Surrogate-model predictions

crystal, symmetry, system, method, remark, result
4H-SiC, -, complex of substitutional Ba on the Si sublattice and O on the C site, estimated HSE06, shallow levels aren't counted, thermodynamic -1/-2 level above the valence band 3.12 eV
α-Al2O3, -, Hf_Al-Co_i pair, ML-estimated HSE06, shallow levels aren't counted, energy of the +1/0 transition below the conduction band bottom 1.9 eV
Si2N2O, -, "interstitial Ru atom, q = 0, orthorhombic", ML-r2SCAN, -, hopping barrier for long-range diffusion 0.75 eV
diamond cubic Si, -, zinc replacing a silicon atom beside substitutional gold on the silicon sublattice, ML-predicted HSE06, shallow levels aren't counted, transition level above valence band (+1/0) 0.14 eV
monoclinic ZrO2, P21/c, Ca on Zr's site next to interstitial Mn, estimated HSE06, -, reaction energy gain for Ca_Zr(-2) + Mn_i(+4) → Ca_Zr–Mn_i(+2) 2.32 eV
bcc Ta, -, vacancy-assisted B on Ta sites (with V_Ta), surrogate r2SCAN, -, migration enthalpy 1.25 eV
monoclinic HfO2, P21/c, interstitial Cu atom as a nearest neighbour of an empty O lattice site, surrogate HSE06, -, binding energy with pair and constituents neutral 1.71 eV
BN, F-43m, "interstitial Pt diffusion, zinc-blende, charge 0", ML-estimated r2SCAN, -, rate-limiting migration barrier 1.59 eV
Cu2O, Pn-3m, "migration of interstitial Mo, cuprite, charge +1", ML-predicted HSE06, -, migration barrier 1.03 eV
HfZrO4, Pc, "nearest-neighbour configuration of the La_Hf substitutional defect and the As_Hf substitutional defect, an ordered alloy", ML-estimated HSE06, -, binding energy of the neutral pair 3.54 eV
β-Si3N4, -, complex of C substituting for N and an interstitial Li atom at nearest-neighbour separation, estimated HSE06, -, binding energy (positive if they attract) (C_N(+1) + Li_i(+1) → C_N–Li_i(+2)) -0.67 eV
β-Ga2O3, -, nearest-neighbour pair of Na on the Ga sublattice and the Ti-on-Ga substitution, estimated HSE06, -, binding energy of the 0 complex 0.83 eV